Surrogate-model predictions for possibly hypothetical materials.

CaBi₂HfO₆ in R3, no. 146, thulium-for-calcium substitution (Tm_Ca), at the chemical potential limit most favorable to the defect by ML-r²SCAN with HSE06 band edges (remark: further charges may be stable) → formation energy ΔEf with the Fermi level at the center of the bandgap 0.1 eV
Ag in Fm-3m, dilute Al solute by ML-r²SCAN → solution enthalpy referenced to the pure solute element -0.2 eV